According to ML-DFT (r2SCAN), Ir12Ni17 (space group I-43m) has a Fermi-level spin polarization magnitude of 33 %.